formula	symmetry	theory	vibrational free energy (600 K) [meV/atom]
Ca4Mn12Bi7Te	Amm2	ML-DFT (r2SCAN)	-209
monoclinic B8H12Br4	No. 14	ML-r2SCAN+rVV10	90
thiospinel CuHf2S4	-	ML-DFT (r2SCAN)	-136
monoclinic BiV2BP2H10	No. 11	ML-r2SCAN+U	86